At 300 K, CaAlBO3F2 has an ML-estimated bandgap of 8.0 eV. At 300 K, TbP2LaO8 has an ML-estimated bandgap of 8.0 eV. At 300 K, K3YRu6O15 has an ML-estimated bandgap of 0.50 eV. At 300 K, KEu2Na3Se5 has an ML-estimated bandgap of 1.4 eV. At 300 K, Ba0.93Mg0.07S has an ML-estimated bandgap of 3.8 eV. At 300 K, P21 KGaGeS4 has an ML-estimated bandgap of 3.1 eV. At 300 K, NdErS3 has an ML-estimated bandgap of 2.3 eV. At 300 K, Dy0.49Lu0.51VO4 has an ML-estimated bandgap of 3.6 eV.